| Formula | Symmetry | Case | Functional | Ionization potential (IP) [eV] |
|---|---|---|---|---|
| SrCdO2 | R-3m | (0001) surface, from the bulk band edges | ML-DFT (r2SCAN) | 5.02 |
| AuSbO4 | P2_1/c, monoclinic | (13-1) slab, from the bulk band edges | ML-DFT (r2SCAN) | 7.74 |
| magnesium scandium chromium sulfide Mg2Sc3CrS8 | R-3m, rhombohedral | (10-17) slab, from the bulk band edges | ML-r²SCAN+rVV10 | 6.20 |
| Sr4Te6PdS2 | C2/c, monoclinic | (110) slab, from the bulk band edges | ML-r²SCAN+rVV10 | 4.89 |
| mercury cadmium zinc selenide HgCd2Zn2Se5 | I-4m2, tetragonal | (102) slab, from the bulk band edges | ML-DFT (r2SCAN) | 5.71 |
| SrLaMnNbO6 | Pc, monoclinic | (10-1) slab, from the bulk band edges | ML-DFT (r2SCAN) | 4.55 |
| NiW2O7 | C2/c | (11-2) surface, from the bulk band edges | ML-r²SCAN+U | 8.26 |
| aluminium sulphide | R-3c, rhombohedral | (11-20) slab, from the bulk band edges | ML-DFT (r2SCAN) | 7.02 |
| Na2GeSiS4 | Pmn2_1, orthorhombic | (210) slab, from the bulk band edges | ML-hybrid DFT (HSE06) | 5.52 |
| potassium magnesium aluminum telluride KMg2AlTe4 | I-42m, tetragonal | (101) slab, from the bulk band edges | ML-hybrid DFT (HSE06) | 5.26 |
| C16H17IN2O3 | P-1, triclinic | (100) slab, from the bulk band edges | ML-DFT (r2SCAN) | 5.38 |
| NbFeP2O7 | P21/c | (011) surface, from the bulk band edges | ML-r²SCAN+U | 5.34 |
| cesium sodium hexacyanoferrate(III) | P2_1/c, monoclinic | (10-1) slab, from the bulk band edges | ML-hybrid DFT (HSE06) | 8.07 |
| strontium magnesium indium oxide SrMgIn2O5 | Pnnm, orthorhombic | (110) slab, from the bulk band edges | ML-DFT (r2SCAN) | 5.38 |
| aluminum gallium arsenide AlGaAs2 | I-42d, tetragonal | (001) slab, from the bulk band edges | ML-hybrid DFT (HSE06) | 5.45 |
| Ra2GdSbO6 | Fm-3m, cubic | (111) slab, from the bulk band edges | ML-DFT (r2SCAN) | 3.33 |